Machine-learning estimates, not calculations

Compound & Functional & Remark & Work of separation [J/m²] \\
\hline
cubic TaN(100) grown on NbO(100) & ML-estimated r2SCAN+rVV10 & - & 4.1 \\
Fe(110) grown on Rh$_{2}$O$_{3}$(001) & ML-estimated r2SCAN+rVV10 & this method failed a lab check: work of separation & 4.1 \\
LuPd(100) grown on IrO$_{2}$(110) & ML-estimated r2SCAN+rVV10 & - & 5.6 \\
YPt$_{3}$(110) grown on ScRh$_{3}$(100) & ML-estimated r2SCAN+rVV10 & - & 4.4 \\
La(111) on TiSi2(010) (C54 structure) & ML-estimated r2SCAN+rVV10 & this method has passed no lab check, and failed one on pairs that react & 2.8 \\
Co$_{2}$MnGa(100) grown on Ni(111) & ML-estimated r2SCAN+rVV10 & - & 4.8 \\
YGe(111) grown on BiOI(001) & ML-estimated r2SCAN+rVV10 & this method failed a lab check: work of separation & 0.5 \\
Dy$_{2}$O$_{2}$Te(101) grown on Na$_{2}$O(111) & ML-estimated r2SCAN+rVV10 & - & 0.9 \\
Rh(111) grown on CoSi$_{2}$(111) & ML-estimated r2SCAN+rVV10 & - & 4.5 \\
P-3m1 NiTe2(0001) on Fm-3m Rb2O(110) & ML-estimated r2SCAN+rVV10 & this method failed a lab check: work of separation & 0.6 \\
PtSi(011) grown on Hf$_{3}$Si$_{2}$(100) & ML-estimated r2SCAN+rVV10 & - & 3.3 \\
Pbcn FeAl3Si2(110) on F-43m SiC(110) & ML-estimated r2SCAN+rVV10 & this method failed a lab check: work of separation & 2.8 \\
TaAs(001) grown on NiMnSb(110) & ML-estimated r2SCAN+rVV10 & - & 3.3 \\
I4/mmm BaO2(001) on I41/a SrZnF4(001) & ML-estimated r2SCAN+rVV10 & - & 0.8 \\
La$_{2}$O$_{2}$Se(0001) grown on cubic CuI(111)B & ML-estimated r2SCAN+rVV10 & - & 0.5 \\
Ru(0001) grown on La$_{10}$Si$_{8}$O$_{3}$(10$\bar{1}$0) & ML-estimated r2SCAN+rVV10 & - & 3.4 \\